Estimates for ideal, clean interfaces

Formula & Theory & Remark & W_sep [J/m2] \\
\hline
CuAu (101) on a RuB2 (210) substrate & ML-estimated r2SCAN+rVV10 & this method has passed no lab check, and failed one on pairs that react & 2.81 \\